Estimates for ideal, clean interfaces

ML-r2SCAN+rVV10 predicts that the CaMg2Sb2(0001)/Sb2S3(100) interface has a work of separation of 0.5 J/m².

ML-r2SCAN+rVV10 gives the MoB(001)/Ag3PS4(100) interface (remark: this method failed a lab check: work of separation) a work of separation of 1.33 J/m².

ML-r2SCAN+rVV10 predicts that Im-3m W(111) on I4/mcm CoSn2(110) has a work of separation of 3.9 J/m².

ML-r2SCAN+rVV10 predicts that the MnPd(110)/PtTe(0001) interface has a work of separation of 1.54 J/m².